crystal & space group & system & functional & remark & result \\
\hline
Ni3W4O12 & Im-3m & - & ML-r2SCAN & - & E_coh 5.9 eV/atom \\
Y₂AlGe & R3m, rhombohedral & - & ML-r2SCAN+rVV10 & - & optical dielectric constant (imaginary part, 633 nm) 14 \\
La₁₂Co₆Au & Im3̄, cubic & - & ML-r2SCAN & - & optical reflectivity R at 633 nm 60 % \\
LaPdAuSb₂ & P2₁/m, monoclinic & - & ML-r2SCAN+rVV10 & - & ε_2^inter(0.75 eV) 37 \\
ordered Ga₀.₈₇₅Al₀.₁₂₅Sb & F4̄3m, cubic & nitrogen dopant on an antimony site & ML-r2SCAN+rVV10 with HSE06 band edges & further charges may be stable & E_c − ε(0/1−) 0.2 eV \\
Na₃CaH₅ & I4/mcm, tetragonal & - & ML-r2SCAN and HSE06 & - & frequency of the strongest IR mode 577 cm⁻¹ \\
Ba8AuZn2 & C2/m & - & ML-r2SCAN & - & mean interband ε″ (800–2500 nm) 30 \\
Y₃MgRhNi₂Zn₂ & Amm2, orthorhombic & - & ML-r2SCAN & - & longitudinal sound velocity 4.5 km s⁻¹ \\